Formula; Space group; Theory; Result
TlSbSe2; R-3m; ML-DFT (r2SCAN); plasma frequency 0.70 eV
MgIrSc; Pmmn; ML-DFT (r2SCAN); plasma frequency 3.65 eV
Cu6Mo3O10F8; Ama2; ML-DFT (r2SCAN); plasma frequency 0.68 eV
intermetallic TiNi2Pd; P4/mmm, No. 123; ML-r2SCAN, from the Fermi surface; mean plasma frequency 2.56 eV
intermetallic TiTaAl6; P4/mmm, No. 123; ML-DFT (r2SCAN); plasma frequency 2.77 eV
GaFe2Cu4GeIr8; P4, No. 75; ML-DFT (r2SCAN); plasma frequency 4.35 eV
intermetallic Sr3Ca2Au; Pnma, No. 62; ML-DFT (r2SCAN); plasma frequency 1.92 eV
Ca4Ga8Si3Sn3Rh2; Pmmm, No. 47; ML-DFT (r2SCAN); plasma frequency 3.75 eV
intermetallic Mg6In3Ga3Bi2; Cmmm, No. 65; ML-r2SCAN+rVV10; plasma frequency 5.68 eV
TbPdAs (terbium palladium arsenide); P2, No. 3; ML-DFT (r2SCAN); plasma frequency 0.72 eV
intermetallic ZrInCo2Au4; P4/mmm, No. 123; ML-DFT (r2SCAN); plasma frequency 3.67 eV
intermetallic BaAu3Bi3; Pn-3m, No. 224; ML-DFT (r2SCAN); plasma frequency 4.04 eV